These calculated values have been blurred a little, so none is exact

Q: What does approximate HSE06 give for a pair made of a Ti-for-Hf substitution and the H interstitial (Ti_Hf–H_i) in o-hafnium oxide (#29)?
A: The binding energy Eb for Ti_Hf^+1 + H_i^+1 → (Ti_Hf-H_i)^+2 (energy cost of separating the pair) is -0.12 eV.